Estimated by a model fitted to DFT

hafnon (HfSiO4), v_Hf–Se_O center | estimated HSE06 (remark: shallow levels aren't counted) | ε(2+/3+) − Ev 0.53 eV
alpha-quartz GeO2, Cu_i–Cl_i center | ML-estimated HSE06 (remark: shallow levels aren't counted) | ε(2-/0) − Ev 5.33 eV
2H-WSe2 (P63/mmc), Mg on W's site next to Nb on W's site | ML-predicted HSE06 (remark: shallow levels aren't counted) | ε(3-/2-) − Ev 1.26 eV
zincblende ZnS (F-43m, No. 216), In_Zn–Ga_Zn center | ML-HSE06 (remark: shallow levels aren't counted) | ε(0/2+) − Ev 2.65 eV
HfZrO4 (Pc), In on Hf's site next to Mn on Zr's site, an ordered alloy | ML-estimated HSE06 (remark: shallow levels aren't counted) | ε(-/0) − Ev 1.27 eV
monoclinic HfO2 (P21/c, No. 14), N_i–Y_Hf center | surrogate HSE06 (remark: shallow levels aren't counted) | ε(+/2+) − Ev 1.24 eV
wurtzite AlN (P63mc, No. 186), Mn_Al–Mg_Al center | ML-HSE06 (remark: shallow levels aren't counted) | ε(-/0) − Ev 1.84 eV
C-type Sc2O3, v_O–Mg_Sc center | surrogate HSE06 (remark: shallow levels aren't counted) | ε(0/+) − Ev 3.92 eV